Rough figures, taken from calculations and perturbed at random.

For a nearest-neighbor V(La)–V(O) pair in hexagonal lanthana (P-3m1) (remark: v_La–v_O(-5) may not be converged), we find the approximate PBE0 pair binding energy for (V(La)-V(O)) (q = -5) formed from V(La) (q = -3) + V(O) (q = -2) (energy cost of separating the pair) to be about -0.90 eV.
As for a nearest-neighbor C(Al)–O(i) pair in corundum (aluminum oxide) (remark: the host may rearrange around C_Al–O_i(+3)), the pair binding energy for (C(Al)-O(i)) (q = +3) formed from C(Al) (q = +2) + O(i) (q = +1) (energy cost of separating the pair) with approximate PBE0 comes out at about 1.5 eV.
Approximate PBE0 | a nearest-neighbor Be(B)–V(B) pair in hexagonal boron nitride (remark: Be_B–v_B(-3) may not be converged; Be_B–v_B can rearrange into a lower defect; v_B can rearrange into a lower defect) | pair binding energy for (Be(B)-V(B)) (q = -3) formed from Be(B) (q = -1) + V(B) (q = -2) (energy cost of separating the pair) | about -1.23 eV
Property: pair binding energy for (Ge(Si)-vanadium(Si)) (q = 0) formed from Ge(Si) (q = 0) + vanadium(Si) (q = 0) (energy cost of separating the pair); system: Ge replacing Si next to vanadium replacing Si in 4H-silicon carbide; approximate HSE06 value: 0.15 eV.
Approximate HSE06 | a nearest-neighbor F(O)–Zr(Si) pair in α-quartz silicon dioxide (P3221) | pair binding energy for (F(O)-Zr(Si)) (q = -1) formed from F(O) (q = -1) + Zr(Si) (q = 0) (energy cost of separating the pair) | about 0.98 eV
Next is a nearest-neighbor F(O)–Mg(Si) pair in α-quartz silicon dioxide (P3221), where approximate HSE06 puts the pair binding energy for EF = Ev + Eg/2 (energy cost of separating the pair) at 4.4 eV.
For reference, the approximate HSE06 pair binding energy for (La(Hf)-N(O)) (q = 0) formed from La(Hf) (q = -1) + N(O) (q = +1) (energy cost of separating the pair) for a nearest-neighbor La(Hf)–N(O) pair in hafnia (Pca21) is about 0.26 eV.
Turning to Al on Zn's site next to Cu on Zn's site in wurtzite ZnO (P63mc), the approximate PBE0 pair binding energy for (Al(Zn)-Cu(Zn)) (q = +1) formed from Al(Zn) (q = +1) + Cu(Zn) (q = 0) (energy cost of separating the pair) amounts to about 0.21 eV.
Applied to a nearest-neighbor Ge(Al)–V(Al) pair in wurtzite aluminum nitride (remark: v_Al can rearrange into a lower defect), approximate PBE0 gives the pair binding energy for (Ge(Al)-V(Al)) (q = +1) formed from Ge(Al) (q = +1) + V(Al) (q = 0) (energy cost of separating the pair) as 0.3 eV.
[approximate PBE0] The pair binding energy for (Si(Hf)-Zr(Hf)) (q = 0) formed from Si(Hf) (q = 0) + Zr(Hf) (q = 0) (energy cost of separating the pair) for a nearest-neighbor Si(Hf)–Zr(Hf) pair in ferroelectric orthorhombic hafnia is about -0.36 eV.
The approximate HSE06 prediction for the pair binding energy for Fermi level at the host's own trapped hole's level (energy cost of separating the pair) of a nearest-neighbor La(Hf)–Sr(Hf) pair in HZO (Pc, an ordered alloy) (remark: the host may rearrange around La_Hf–Sr_Hf(+2); the host may rearrange around La_Hf(+2); the host may rearrange around Sr_Hf(+2)) is about -0.6 eV.
For a nearest-neighbor N(O)–Cu(i) pair in alpha-aluminum oxide, approximate HSE06 gives the pair binding energy for EF = Ev + Eg/2 (energy cost of separating the pair) as 1.3 eV.
Question: For a nearest-neighbor Sc(Al)–H(i) pair in 2H-aluminum nitride, what is the pair binding energy for p-type limit, EF = Ev (energy cost of separating the pair) in approximate HSE06? Answer: 0.21 eV.
Within approximate HSE06, the pair binding energy for (As(N)-Zn(Ga)) (q = 0) formed from As(N) (q = +1) + Zn(Ga) (q = -1) (energy cost of separating the pair) for a nearest-neighbor As(N)–Zn(Ga) pair in wurtzite gallium(III) nitride (remark: As_N–Zn_Ga can rearrange into a lower defect) comes to 1.23 eV.
Using approximate r2SCAN, we find that the pair binding energy for (N(O)-Si(In)) (q = +5) formed from N(O) (q = +4) + Si(In) (q = +1) (energy cost of separating the pair) for a nearest-neighbor N(O)–Si(In) pair in cubic indium(III) oxide (remark: N_O–Si_In(+5) has rearranged away from the named sites; N_O–Si_In(+5) may not be converged; the host may rearrange around N_O–Si_In(+5)) is about -0.01 eV.
Here the pair binding energy for Fermi level at the host's own trapped electron's level (energy cost of separating the pair) for a nearest-neighbor Al(Si)–Y(Zr) pair in zircon-type ZrSiO4 is given by approximate HSE06 as -0.3 eV.
